Calculated results with some random noise added

m-HfO2, Ba on Hf's site next to Mg on Hf's site by approximate HSE06 (remark: the host may rearrange around Ba_Hf–Mg_Hf(0); the host may rearrange around Ba_Hf(0)) -> charge-conserving binding energy for Ba_Hf(0) + Mg_Hf(0) → Ba_Hf–Mg_Hf(0) 2.05 eV
cubic GaP, V_P defect as a nearest neighbour of substitutional N on the P site by approximate HSE06 (remark: N_P–v_P can rearrange into a lower defect; v_P can rearrange into a lower defect) -> binding energy (positive if they attract) (between neutral defects) 0.57 eV
hexagonal GaN, interstitial Li beside Be replacing a Ga atom by approximate HSE06 -> neutral complex dissociation energy 3.58 eV
cubic BAs (F-43m), C_As-Si_B pair by approximate HSE06 -> binding energy (positive if they attract) (between neutral defects) 3.89 eV
In0.5Ga0.5As, with In and Ga in alternate (001) planes (the real alloy is mostly random), S substituting for As next to a vacancy on the Ga sublattice by approximate HSE06 (remark: S_As–v_Ga(0) may not be converged; v_Ga can rearrange into a lower defect) -> binding energy (positive if they attract) (S_As(+1) + v_Ga(-1) → S_As–v_Ga(0)) 0.64 eV
wurtzite ZnO, Na substituting for Zn adjacent to F occupying one O site by approximate HSE06 (remark: a level of Na_Zn may be missing) -> neutral binding energy 3.74 eV
Hf0.5Zr0.5O2 in hafnia's polar orthorhombic form, with Hf and Zr in alternate (001) planes, Ta on the Hf sublattice as a nearest neighbour of a vacant O site by approximate HSE06 -> complex binding energy for total charge +3 -0.01 eV
silicon, complex of an indium atom occupying a silicon site and zinc in place of one silicon atom by approximate HSE06 -> fixed-charge binding energy (q = -1) 1.38 eV